Approximate values from a learned model for materials that may not exist

[ML-r²SCAN] Nb3GaB (Cmcm): Drude plasma frequency = 3.47 eV
[ML-r2SCAN, quasi-harmonic to first order] CrNi3Rh (P4mm): mean linear thermal expansion coefficient at 300 K from r2SCAN = 11.2 10⁻⁶/K
[ML-HSE06] Ba3BeO4 (R-3c), (10-14)-oriented surface, from the bulk band edges: ionization potential = 3.50 eV
[ML-r2SCAN+rVV10] film of monoclinic As2Te3(001) on monoclinic PaOBr3(10-1) (remark: this method failed a lab check): work of interfacial separation = 0.16 J/m²
[ML-r2SCAN+rVV10 with HSE06 band edges] ordered InAs0.5P0.5 (P-4m2), aluminum replacing phosphorus (remark: further charges may be stable): trap level Et − Ev (0/-1) = 0.38 eV
[ML-r2SCAN+rVV10] W14H20Sb6NiO4 (P-1): bulk modulus = 58 GPa
[ML-r2SCAN+rVV10] Sc5Se8 (R-3m): bulk modulus = 47.3 GPa
[ML-r2SCAN+rVV10] AgBi2SO5F3 (P-1): me* = 1.09 m_0